# Learned estimates of DFT results for possibly hypothetical materials (not calculations)

formula  theory  remark  Ev(BiGaO3) - Ev(SrZr0.5Sn0.5O3) [eV]
BiGaO3/SrZrxSn1−xO3 (x = 0.5) heterostructure, pseudomorphic on GdScO3(001)  an ML model of a dielectric-dependent hybrid with spin–orbit coupling  this method failed a lab check  1.5